Estimated by a model fitted to DFT

film of MoN (10-10) [P63mc] on PbTiO3 (100) [Pm-3m]
functional: estimated r²SCAN+rVV10
remark: this method failed a lab check: work of separation
work of separation per unit area: 2.32 J/m^2

film of LaB6 (111) [Pm-3m] on Al5C3N (0001) [P63/mmc]
functional: estimated r²SCAN+rVV10
remark: this method failed a lab check: work of separation
work of separation per unit area: 0.95 J/m^2

film of CdBr2 (0001) [P63mc] on K3As (0001) [P63/mmc]
functional: estimated r²SCAN+rVV10
work of separation per unit area: 0.32 J/m^2

film of ZrB12 (100) [Fm-3m] on Ti2GaC (0001) [P63/mmc]
functional: estimated r²SCAN+rVV10
work of separation per unit area: 5.07 J/m^2

film of WB2 (0001) [P63/mmc] on BaNbO3 (100) [Pm-3m]
functional: estimated r²SCAN+rVV10
work of separation per unit area: 2.94 J/m^2

film of RuAl (110) [Pm-3m] on Mg2Si (110) [Fm-3m]
functional: estimated r²SCAN+rVV10
remark: this method failed a lab check: work of separation
work of separation per unit area: 2.68 J/m^2

film of ZrN (100) [Fm-3m] on NdPdBi (100) [F-43m]
functional: estimated r²SCAN+rVV10
remark: this method failed a lab check: work of separation
work of separation per unit area: 1.37 J/m^2

film of FePt (100) [P4/mmm] on Zn2PN3 (100) [Cmc21]
functional: estimated r²SCAN+rVV10
remark: this method failed a lab check: work of separation
work of separation per unit area: 1.56 J/m^2

film of TmTl (110) [Pm-3m] on PbTe (110) [Fm-3m]
functional: estimated r²SCAN+rVV10
remark: this method failed a lab check: work of separation
work of separation per unit area: 1.24 J/m^2

film of V3Sb (100) [Pm-3n] on K2Te (111) [Fm-3m]
functional: estimated r²SCAN+rVV10
remark: this method failed a lab check: work of separation
work of separation per unit area: 0.76 J/m^2

film of C (0001) [P63/mmc] on SbI3 (0001) [R-3]
functional: estimated r²SCAN+rVV10
remark: this method failed a lab check: work of separation
work of separation per unit area: 0.25 J/m^2

film of Al (110) [Fm-3m] on SrHg (111) [Pm-3m]
functional: estimated r²SCAN+rVV10
work of separation per unit area: 1.43 J/m^2

interface between Cr (110) and O-terminated PdCoO2 (0001)
functional: estimated r²SCAN+rVV10
remark: this method has passed no lab check, and failed one on pairs that react
interface separation energy: 4.75 J/m^2

film of LaRh (001) [Cmcm] on ZrIr3 (111) [Pm-3m]
functional: estimated r²SCAN+rVV10
work of separation per unit area: 3.12 J/m^2

film of Ni3Ge (110) [Pm-3m] on Bi4Si3O12 (110) [I-43d]
functional: estimated r²SCAN+rVV10
remark: this method failed a lab check: work of separation
work of separation per unit area: 1.5 J/m^2

P63/mmc Zr3Al3C5(0001) on P213 PtAl(111)
functional: estimated r²SCAN+rVV10
work of separation per unit area: 3.28 J/m^2